largely disordered PtY on amorphous ZrO2
functional: ML-r2SCAN
remark: a learned potential made the glass; this method failed a lab check
EWF: 3.52 eV

Cd3Pb/a-Al2O3 interface, with 2 O/nm² at the interface
functional: ML-r2SCAN
remark: a learned potential made the glass; this method failed a lab check
EWF: 4.62 eV

Ti3Re/a-ZrO2 interface
functional: ML-r2SCAN
remark: a learned potential made the glass; this method failed a lab check
EWF: 3.74 eV

MnCa on amorphous Al2O3
functional: ML-r2SCAN
remark: a learned potential made the glass; this method failed a lab check
EWF: 3.27 eV

RhZn/a-SiO2 interface
functional: ML-r2SCAN
remark: a learned potential made the glass; this method failed a lab check
EWF: 4.05 eV

CuSi/a-SiO2 interface
functional: ML-r2SCAN
remark: a learned potential made the glass; this method failed a lab check
EWF: 4.26 eV

Co3Bi/a-ZrO2 interface, with 4.5 O/nm² at the interface
functional: ML-r2SCAN
remark: a learned potential made the glass; this method failed a lab check
EWF: 4.77 eV

crystalline Lu3Ta/a-Al2O3 interface
functional: ML-r2SCAN
remark: a learned potential made the glass; this method failed a lab check
EWF: 3.35 eV

Ta3Y/a-SiO2 interface
functional: ML-r2SCAN
remark: a learned potential made the glass; this method failed a lab check
EWF: 3.32 eV

crystalline TlCu/a-HfO2 interface
functional: ML-r2SCAN
remark: a learned potential made the glass; this method failed a lab check
EWF: 4.04 eV

crystalline V3ZrC4 on amorphous SiO2
functional: ML-r2SCAN
remark: a learned potential made the glass; this method failed a lab check
EWF: 4.20 eV

ScV on amorphous ZrO2
functional: ML-r2SCAN
remark: a learned potential made the glass; this method failed a lab check
EWF: 3.60 eV

AuMg/a-HfO2 interface
functional: ML-r2SCAN
remark: a learned potential made the glass; this method failed a lab check
EWF: 3.50 eV

crystalline NbInC2/a-ZrO2 interface, with 7 O/nm² at the interface
functional: ML-r2SCAN
remark: a learned potential made the glass; this method failed a lab check
EWF: 4.22 eV

crystalline Zr3WC4 on amorphous HfO2
functional: ML-r2SCAN
remark: a learned potential made the glass; this method failed a lab check
EWF: 4.03 eV

largely disordered AlLu/a-Al2O3 interface
functional: ML-r2SCAN
remark: a learned potential made the glass; this method failed a lab check
EWF: 3.32 eV

AlSn/a-SiO2 interface
functional: ML-r2SCAN
remark: a learned potential made the glass; this method failed a lab check
EWF: 4.19 eV

MnPt/a-SiO2 interface
functional: ML-r2SCAN
remark: a learned potential made the glass; this method failed a lab check
EWF: 4.62 eV

Fe3Tc on amorphous HfSiO4
functional: ML-r2SCAN
remark: a learned potential made the glass; this method failed a lab check
EWF: 4.42 eV

crystalline PtZn on amorphous HfO2
functional: ML-r2SCAN
remark: a learned potential made the glass; this method failed a lab check
EWF: 4.59 eV

FePt/a-HfO2 interface
functional: ML-r2SCAN
remark: a learned potential made the glass; this method failed a lab check
EWF: 4.74 eV

crystalline MoTiC2/a-ZrO2 interface
functional: ML-r2SCAN
remark: a learned potential made the glass; this method failed a lab check
EWF: 4.19 eV

LaRu/a-Al2O3 interface
functional: ML-r2SCAN
remark: a learned potential made the glass; this method failed a lab check
EWF: 3.31 eV

crystalline W3TiC4/a-SiO2 interface
functional: ML-r2SCAN
remark: a learned potential made the glass; this method failed a lab check
EWF: 4.25 eV